Neural-network predictions for known or invented materials (not calculations).

LiTiPtAl intermetallic in F-43m, #216
functional: ML-r²SCAN+rVV10
bulk modulus: 157 GPa

CoAl(110) on SrHfO3(001) (orthorhombic perovskite structure)
functional: ML-r²SCAN+rVV10 with HSE06 band edges
electron Schottky barrier: 2.00 eV

AlGa2AsP2 in P4_2/mnm, #136
functional: ML-r2SCAN
shear modulus G: 46.1 GPa

BaSiF6 in R-3m, #166, O-on-F substitution
functional: ML-HSE06
remark: further charges may be stable
transition level ε(+1/0) measured from the VBM: 1.58 eV

Sb in Ni at 850 K
functional: ML-r2SCAN
GB segregation free energy: -0.72 eV

V5Mo5Cr2 intermetallic in C2/m, #12
functional: ML-r2SCAN
ω_p: 4.97 eV

amorphous Mg51Si49 oxynitride with 39% N
functional: an ML model of a learned potential
specific mass: 2.82 g/cc

film of Ir(111) on KMgF3(110) (cubic perovskite type)
functional: ML-r²SCAN+rVV10
remark: this method failed a lab check
work of interfacial separation per unit area: 0.56 J/m²

Si(100) with a SrZn2P2(0001) overlayer, coincidence cell 3
functional: ML-r²SCAN+rVV10 with HSE06 band edges
valence band offset of SrZn2P2 with respect to Si: -0.08 eV

Nb2NiTe2S4 in C2/m
functional: ML-r²SCAN+rVV10
shear modulus G: 21.0 GPa

amorphous AsSeS (atomic ratio As:Se:S = 29:24:47)
functional: ML-r²SCAN+D3
remark: a learned potential made the glass
estimated band gap excluding tail states: 1.92 eV

AlInP2(100) [zincblende (110)] with a CaGeN2(110) overlayer, coincidence cell 2
functional: ML-r²SCAN+rVV10 with HSE06 band edges
valence band offset of CaGeN2 with respect to AlInP2: -0.80 eV

Au in Fm-3m, #225, dilute Mg solute
functional: ML-r2SCAN
dissolution energy from the elemental solute: -1.63 eV

Ba2Cs3Sn in Cm
functional: ML-r2SCAN
bulk modulus: 8.0 GPa

a-HfSiO4 with a crystalline ZrC overlayer, with 7 O/nm² at the interface
functional: ML-r2SCAN
remark: a learned potential made the glass; this method failed a lab check
effective workfunction Φ_eff: 4.04 eV

MgSe0.8125Te0.1875/In0.625Al0.375As0.4375P0.5625 heterojunction grown on InP(001)
functional: ML-HSE06 + spin-orbit coupling
remark: this method failed a lab check
valence band offset of MgSe0.8125Te0.1875 with respect to In0.625Al0.375As0.4375P0.5625: -0.88 eV

a-La0.8Ga0.2O1.5/3C-SiC
functional: ML-r²SCAN with hybrid band edges
remark: a learned potential made the glass; this method failed a lab check
conduction-band offset ΔE_c (La0.8Ga0.2O1.5 minus 3C-SiC): 2.77 eV

Ge2SeS in P2_1/m, #11
functional: ML-HSE06, on the structure from r²SCAN+D4
HSE06 electronic dielectric constant: 11.1

Ga2S3 in P21/c
functional: ML-r²SCAN+rVV10
remark: without LO-TO splitting
highest Γ-point phonon frequency: 426 cm-1

Ag2Mo3O9(SeO3) in P2_1/c, #14
functional: ML-r2SCAN
electronic contribution to the dielectric constant: 5.13

Cs2KTl6V3Se12 in P-1, #2
functional: ML-r²SCAN+rVV10
effective mass of electrons: 6.1 m0

magnesium platinum oxide (MgPtO3) in R-3, #148
functional: ML-GW (G₀W₀@r²SCAN)
estimated VBM–CBM gap: 3.91 eV

lithium praseodymium oxide (LiPrO2) in P2_1/c, #14, F-on-O substitution
functional: ML-HSE06
remark: further charges may be stable; 4f levels left out
transition level ε(+1/0) measured from the VBM: 4.65 eV

SrCuAs(10-12) on top of Cu2HgGeS4(001)
functional: ML-r²SCAN+rVV10
remark: this method failed a lab check
interface separation energy: 1.28 J/m²

HfMg6Nb2Ni3O12 in Cmmm, #65
functional: ML-PBEsol+U
electronic contribution to the dielectric constant: 6.58

samarium gadolinium oxide (SmGdO3) in Pnma, #62
functional: ML-HSE06
remark: 4f levels left out
estimated VBM–CBM gap: 5.95 eV

In0.1875Ga0.8125As0.3125Sb0.6875/Al0.875Ga0.125As0.3125Sb0.6875 heterojunction grown on ZnTe(001)
functional: ML-HSE06 + spin-orbit coupling
remark: this method failed a lab check
valence band offset of In0.1875Ga0.8125As0.3125Sb0.6875 with respect to Al0.875Ga0.125As0.3125Sb0.6875: 0.39 eV

monolayer PtS2 on Os(10-10)
functional: ML-r²SCAN+rVV10
unrelaxed work of separation W_sep: 2.99 J/m²

CuZn(110) on NbN(001) (rock salt structure)
functional: ML-r²SCAN+rVV10
remark: this method failed a lab check
work of interfacial separation per unit area: 1.85 J/m²

PdAs2(100) on top of CaS(100)
functional: ML-r²SCAN+rVV10
remark: this method failed a lab check
interface separation energy: 0.49 J/m²

Sc3Al2AuPSb2 in P3m1
functional: ML-r2SCAN
formation energy from the elements: -0.88 eV per atom

Zn2GaAu in P4/mmm
functional: ML-r2SCAN
shear modulus G: 15.5 GPa